In2S5(1 0 -1) slab in C2/m, no. 12 | ML-r2SCAN+rVV10 | half the trace of the surface stress tensor (tensile positive) 0.08 N/m
Nd3Si2O8Cl in C2/c, no. 15 | ML-r2SCAN meta-GGA | phonon band centre 397 1/cm
NiTeO4 in P2/c, no. 13, at 300 K | ML-r2SCAN+U | percentage of lattice thermal conductivity from wave-like tunnelling 1.6
NaLiCl3 in R3, no. 146 | ML-r2SCAN+rVV10 | effective mass of electrons in the (001) plane 10.1 mₑ